Output of a DFT surrogate for materials that may not exist.

At the ML-r2SCAN+U level, CdCo2F9 (C2, no. 5) shows a density of states effective mass of holes of 11.6 m0.

According to ML-r2SCAN + spin-orbit coupling, ordered BaTe0.25S0.75 (Cmmm, no. 65) has a conduction-band spin splitting Δ_c of 0.0 meV.

At the ML-r²SCAN level, CaAu4Ir9 (I4/mcm, no. 140) shows an interband ε_2 at 5 eV of 6.25.

At the ML-r2SCAN+rVV10 and r2SCAN level, CuSnGeO4 (I-4, no. 82) shows a magnitude of the hydrostatic piezoelectric coefficient d_h of 0.52 pC/N.

According to ML-r²SCAN, YScO3 (P6_3/mmc, no. 194) has a second-order elastic constant C13 of 116 GPa.

According to ML-r2SCAN+U, Na2NiIn2O5 (R3m, no. 160) has a second-order elastic constant C33 of 174 GPa.

At the ML-r²SCAN level, KCO (I4/mmm, no. 139) shows a density of states effective mass of holes of 9.0 m0.

According to ML-DD-r2SCANH with spin-orbit coupling, Ba2HfSe3S (P-1, no. 2) has a DD-r2SCANH minimum direct gap minus fundamental gap of 0.045 eV.

At the ML-r2SCAN+rVV10 level, CuFeIn2Te6 (Pmm2, no. 25) shows a ferromagnetic stabilization energy relative to the lowest competing magnetic order of -103 meV per magnetic atom.

At the ML-r²SCAN level, Ca6Tm2Co3Pt6Au6 (C2/m) shows a 650 nm reflectance of 56.3 %.

According to ML-r²SCAN, Pr2BiC (P4/nmm) has an elastic modulus of 63 GPa.

At the ML-r²SCAN level, Sc4Hf3TaN8 (R-3m) shows an estimated E_gap with SO coupling of 0.00 eV.

According to ML-r²SCAN, BaO (Fm-3m, no. 225) has a vibrational Helmholtz energy A_vib at 1000 K of -420 meV/atom.

According to ML-r²SCAN, Bi2PdO4 (I4cm, no. 108) has a Fermi-level density of states g(E_F) in the presence of SOC of 0.173 per eV per atom.

According to ML-r²SCAN, HfPt2Cu (P4/mmm, no. 123) has a degree of transport spin polarisation of 0 %.

At the ML-r²SCAN level, La2HfN2O2 (I4/mmm, no. 139) shows a mass density of 8.03 g/cc.

According to ML-r2SCAN shifted to the HSE06 gap, BaTiN2 (I-42d) has a refractive index perpendicular to the c axis at 589 nm of 2.84.

At the ML-r²SCAN level, Ag2BeSiS4 (Pmc21) shows a second-order elastic constant C12 of 53 GPa.

At the ML-r²SCAN level, Sc5Pt4Sn6 (Immm, no. 71) shows an interband ε_2 at 1.25 eV of 24.3.

At the ML-r2SCAN shifted to the HSE06 gap level, SrZn2 (Pnma, no. 62) shows a real part of the complex refractive index at 589 nm of 3.96.

According to ML-r²SCAN, YAuAl4 (Cmcm, no. 63) has a percentage of solar radiation absorbed by an opaque slab of 36.3 %.

According to ML-r2SCAN+rVV10, YSnTe3 (P-31m, no. 162) has a hydrostatic pressure coefficient of the energy gap of -207 meV/GPa.

According to ML-r²SCAN, Dy8Rh5C12 (C2/m, no. 12) has a mass density of 8.97 g/cc.

At the ML-r²SCAN level, Ag12SnZn3 (P4/mmm) shows a quasi-static Q_LSPR (−ε_1/ε_2) at 633 nm of 2.92.

At the ML-r2SCAN+rVV10 level, ordered Ba0.4Sr0.6YAgTe2Se (Cmcm, no. 63) shows a ν of 0.274.

At the ML-r²SCAN level, CaY5Ag6 (Cmmm) shows a percentage of solar radiation absorbed by an opaque slab of 36.5 %.

According to ML-r2SCAN+rVV10, rock-salt KF has an average speed of sound of 3.02 km s⁻¹.

According to ML-r2SCAN+U, ScSnO(BO3) (Pnma, no. 62) (absolute temperature 300 K) has a percentage of κ_lat carried by phonon coherences of 9.1.

At the ML-r2SCAN+rVV10 level, Ra3SrO4 (Cmmm, no. 65) shows a B/G of 2.12.

At the ML-r2SCAN+rVV10 level, Cs2Li3Mg2As3 (R-3m, no. 166) shows an effective mass of holes in the c direction of 6.2 m0.

At the ML-r²SCAN level, Zr6InAs2Se3 (C2/m, no. 12) shows a lowest volume plasmon energy E_p of 18.4 eV.

According to ML-r2SCAN+rVV10, niobium monoboride (111) (CrB structure) covered by vanadium(110) (remark: this method failed a lab check) has a contact angle of 43 degrees.